Rough figures, taken from calculations and perturbed at random.

The entry for the Bi-on-As or Bi-on-P substitutional defect at the interface of In$_{0.5}$Ga$_{0.5}$P on (001) GaAs (incorporated dose: 1.56x10^14 at/cm2) records the approximate DFT (r2SCAN) energy at the P site in the second atomic layer of In$_{0.5}$Ga$_{0.5}$P relative to the main interface site as 0.12 eV.
The approximate DFT (r2SCAN) number for the energy at the P site in the second atomic layer of InP relative to the main interface site of the Te-on-As or Te-on-P substitutional defect at the interface of In$_{0.5}$Ga$_{0.5}$As on (001) InP (incorporated dose: 1.43x10^14 at/cm2) is 0.01 eV.
At the approximate DFT (r2SCAN) level, the energy difference ΔE (substitutional site in the 3rd Ge atomic plane minus main interfacial site) for Sb_Ge or Sb_Si at the Si$_{0.5}$Ge$_{0.5}$/Ge(001) heterointerface (incorporated dose: 1.55x10^14 at/cm2) (remark: the alloy is an ordered stand-in) is 0.13 eV.
Note on arsenic occupying the nitrogen site at the boundary between the In$_{0.25}$Ga$_{0.75}$N layer and the underlying GaN(0001) (incorporated dose: 2.85x10^14 at/cm2): relative energy E$_{rel}$ at the nitrogen site in the 1st atomic plane of In$_{0.25}$Ga$_{0.75}$N (main interface site taken as zero) with approximate DFT (r2SCAN) is about -0.01 eV.
Using approximate DFT (r2SCAN), we find that the substitutional impurity energy on the silicon site in the bulk region of Si$_{0.25}$Ge$_{0.75}$, referenced to the principal interface site for substitutional Bi on Ge or Si sites at the Ge/Si$_{0.25}$Ge$_{0.75}$(001) interface (incorporated dose: 1.59x10^14 at/cm2) (remark: the alloy is an ordered stand-in) is about 0.05 eV.
The approximate hybrid DFT (HSE06) energy of an interstitial in bulk GaAs relative to the main interface site for interstitial F at the AlAs/GaAs(001) interface (incorporated dose: 1.56x10^14 at/cm2) is about 0.83 eV.
When nitrogen occupying the silicon site at the interface of GaP grown on (001)-oriented silicon (incorporated dose: 1.69x10^14 at/cm2) (remark: another sort of site lies lower) is treated with approximate hybrid DFT (HSE06), the relative energy (Si site in the 2nd Si atomic layer vs. main interface site) is 0.00 eV.
According to approximate DFT (r2SCAN), the energy at the Si site in the second atomic layer of Si$_{0.25}$Ge$_{0.75}$ relative to the main interface site for substitutional S on Ge or Si sites at the Ge/Si$_{0.25}$Ge$_{0.75}$(001) interface (incorporated dose: 1.59x10^14 at/cm2) (remark: the alloy is an ordered stand-in) equals about 0.1 eV.
Our approximate DFT (r2SCAN) estimate of the relative energy E$_{rel}$ at the silicon site in the 1st atomic plane of Si$_{0.5}$Ge$_{0.5}$ (main interface site taken as zero) for a substitutional Zn impurity (Ge or Si site) at the Si$_{0.5}$Ge$_{0.5}$-on-Si(001) interface (incorporated dose: 1.69x10^14 at/cm2) (remark: the alloy is an ordered stand-in) is about 0.17 eV.
With approximate DFT (r2SCAN), the relative energy E$_{rel}$ at the germanium site in the 1st atomic plane of Si$_{0.5}$Ge$_{0.5}$ (main interface site taken as zero) for a substitutional In impurity (Ge or Si site) at the Si$_{0.5}$Ge$_{0.5}$-on-Si(110) interface (incorporated dose: 1.19x10^14 at/cm2) (remark: the alloy is an ordered stand-in) is 0.06 eV.
The approximate hybrid DFT (HSE06) number for the energy at the Si site in the second atomic layer of Si$_{0.75}$Ge$_{0.25}$ relative to the main interface site of the Si-on-Si$_{0.75}$Ge$_{0.25}$(001) heterojunction with Mg incorporated on an interfacial Ge or Si lattice site (incorporated dose: 1.66x10^14 at/cm2) (remark: the alloy is an ordered stand-in) is about 0.0 eV.
